Estimates from a network trained on simulations (not simulated directly).

compound  symmetry  theory  result
cubic LiInAl4S8(211)  F-43m  an ML model of the study of adsorption in HSE06+D4 (starting from r2SCAN's structures)  adsorption energy of CO by HSE06+D4 -0.76 eV
orthorhombic SrPd3Se4(001)  Cmce  an ML model of the study of adsorption in HSE06 (starting from r2SCAN+rVV10's structures)  adsorption energy of S by HSE06 0.21 eV